To the reader: each result here is what a machine-learned model estimates the named functional would give, not a calculation or measurement. Some random noise has been added.

For the bulk-to-interface transfer energy (dopant energy at the best interface site minus that in the semiconductor) for the Cr interstitial at the plane of contact between Ti<sub>3</sub>Ga and Si(111) (remark: an idealized interface), the ML-r²SCAN value is -2.4 eV.
This section concerns a substitutional P atom at the junction of Re and SiGe(110) (remark: an idealized interface), whose segregation energy per dopant atom in ML-r²SCAN is -1.4 eV.
According to ML-r²SCAN, the dopant segregation energy for the YRh<sub>5</sub> (relaxed from COD 1523668)/Ge(111) heterointerface hosting an extra Co atom between lattice sites (remark: an idealized interface) equals about -2.04 eV.
Property: Eb (neutral defects, energy released on pairing); system: V(Zn)-Mg(Zn) in wurtzite ZnO; ML-HSE06 value: 0.26 eV.
Modelling the B_i–W_Ga pair in wurtzite gallium nitride (P6_3mc) with ML-HSE06, one finds that the binding energy E_b (positive if bound) for neutral defects is 0.30 eV.
For a system consisting of H at an interstitial site bound to a vacancy whose nearest neighbours include three Zn in diamond-cubic Ge (Fd-3m), the ML-HSE06 capture energy (drop in energy on adding one neutral interstitial to the neutral cluster) is 1.8 eV.
